These calculated values have been blurred a little, so none is exact

With approximate HSE06, we obtain for Mg on Al's site next to a vacancy of Al in θ-Al2O3 (remark: Mg_Al–v_Al(-3) may not be converged; Mg_Al–v_Al(-4) may not be converged; Mg_Al–v_Al can rearrange into a lower defect) an energy of the -3/-4 transition above the valence band top of 2.6 eV.
With approximate HSE06, we obtain for a complex of O substituting for C and a V_Si vacancy in beta-SiC a transition level above valence band (0/-1) of 2.4 eV.